TaGa₂Sb (#160); ML-r²SCAN; root-mean-square Fermi velocity 6.92 ×10⁵ m/s
MoNi2Rh (Pnma); ML-r²SCAN; ħω_p (intraband, unscreened) 3.11 eV
NdOsGe₃ (#107); ML-r²SCAN; ħω_p (intraband, unscreened) 3.91 eV
Sc₃CoN₄ (#71), V_Co⁰ defect, Co-rich regime; ML-r²SCAN; Δμ_tot 1.94 Bohr magnetons
Pd₆PtBi (#123); ML-r²SCAN; imaginary part of the interband dielectric function at 2 eV 22.4
(0 1 0) CdZnS₂ surface (#8); ML-r²SCAN; estimated band gap energy at the crystal face 1.94 eV
BiAsSSe₂ (#160); ML-r²SCAN; r2SCAN Eg w/o SOC 0.54 eV
YHfGa4 (P4/mmm); ML-r²SCAN; largest principal value of ωp 5.17 eV
CaRh5Si2 (Immm); ML-r²SCAN; interconnect figure of merit ρλ 13.4 ×10⁻¹⁶ Ω m²
lithium tetrafluoroaurate (LiAuF₄) (#15), Cl_F defect; ML-r²SCAN with HSE06 band edges (remark: further charges may be stable); donor level (+1/0) below Ec 3.61 eV
K2Cu2O3 (C2/m); ML-r²SCAN with spin–orbit coupling; spin-splitting energy ΔE (CB) 0.0 meV
KYS₂ (#166); ML-r²SCAN; vibrational Helmholtz free energy at 100 K 29.8 meV atom⁻¹